Compound & Space group & Theory & Shear modulus [GPa] \\
\hline
PbSnO2F & P4/nmm & ML-r²SCAN & 24.2 \\
TaOsSb3 & P-4c2 & ML-r²SCAN & 59 \\
La8Y3MgSc4 & Pm & ML-r²SCAN & 19.3 \\
Pt2Ag2B & P6_3/mmc & ML-r²SCAN & 45.1 \\
BaTcF6 & R-3 & ML-r²SCAN & 22.0 \\
Ga3ZrAl4 & R-3m & ML-r²SCAN & 35.0 \\
K2PuO3 & C2/m & ML-r²SCAN & 35.3 \\
YCuAg & C2/m & ML-r²SCAN & 26.5 \\